Crystal	Space group	Functional	Direct contribution to the absorption coefficient at 589 nm [per μm]
(O10H6)(O8H4P2)	P-1, No. 2	ML-r²SCAN+rVV10 shifted to the HSE06 gap	0.0
RbBa2(N3)5	Pc, No. 7	ML-r²SCAN shifted to the HSE06 gap	0.0
BaSrTeS	P-6, No. 174	ML-r²SCAN+rVV10 shifted to the HSE06 gap	0.0
Ba3PtZrSe3S3	Cc, No. 9	ML-r²SCAN shifted to the HSE06 gap	0.0
Ba2NpF8	C2/m, No. 12	ML-r²SCAN shifted to the HSE06 gap	0.0
KTlFe2Br8	C2/m	ML-r²SCAN+U+rVV10 shifted to the HSE06 gap	0.0
BaCs2S2	Pnma, No. 62	ML-r²SCAN shifted to the HSE06 gap	0.0
ZrSc4GeO10	P6/mmm, No. 191	ML-r²SCAN shifted to the HSE06 gap	0.0
ZrH7N3O4S	P21/c, No. 14	ML-r²SCAN+rVV10 shifted to the HSE06 gap	0.0
C5H6AgFN4O6	P-1, No. 2	ML-r²SCAN+rVV10 shifted to the HSE06 gap	0.0
Ga3HfBr7	Cm, No. 8	ML-r²SCAN+rVV10 shifted to the HSE06 gap	0.0
Cs3KAs3PO8	P1, No. 1	ML-r²SCAN shifted to the HSE06 gap	0.0
LiCuP12	R-3, No. 148	ML-r²SCAN shifted to the HSE06 gap	2.0
K7Rb3I10	Cmmm, No. 65	ML-r²SCAN+rVV10 shifted to the HSE06 gap	0.0
Al2SeF4	C2/m, No. 12	ML-r²SCAN shifted to the HSE06 gap	0.0
C12H12NO2P	P21, No. 4	ML-r²SCAN+rVV10 shifted to the HSE06 gap	0.0
Rb3Y(AsO4)2	P-3m1, No. 164	ML-r²SCAN shifted to the HSE06 gap	0.0
SrCrMo2Kr2F20	R-3m, No. 166	ML-r²SCAN shifted to the HSE06 gap	0.0
Ca3CoRhO6	C2/c, No. 15	ML-r²SCAN+U shifted to the HSE06 gap	10.9
B24H26Co	P-1, No. 2	ML-r²SCAN+rVV10 shifted to the HSE06 gap	0.1
Sb6S10O5	P-1	ML-r²SCAN+rVV10 shifted to the HSE06 gap	0.0
KBiIF3	C2/m	ML-r²SCAN shifted to the HSE06 gap + SOC	0.0
K2RbCu6Br3F6	P21, No. 4	ML-r²SCAN+rVV10 shifted to the HSE06 gap	0.0
InRuBr3Cl3	R32, No. 155	ML-r²SCAN+rVV10 shifted to the HSE06 gap	0.6
(O2)Sb(Br2)F6	P-1, No. 2	ML-r²SCAN+rVV10 shifted to the HSE06 gap	0.2
LuZn3Ga4IO14	P-1	ML-r²SCAN shifted to the HSE06 gap	0.0
Rb3LuCl6	P21/c, No. 14	ML-r²SCAN+rVV10 shifted to the HSE06 gap	0.0
NaBe4P3	R-3m, No. 166	ML-r²SCAN shifted to the HSE06 gap	0.0
AgYPdO4	Imma, No. 74	ML-r²SCAN+U shifted to the HSE06 gap	10.6
Pd3Si2S6	R-3m, No. 166	ML-r²SCAN shifted to the HSE06 gap	0.2
Sc7ReNi9O23	R3, No. 146	ML-r²SCAN+U shifted to the HSE06 gap	0.0
Be2SiS4	I-42m, No. 121	ML-r²SCAN+rVV10 shifted to the HSE06 gap	0.0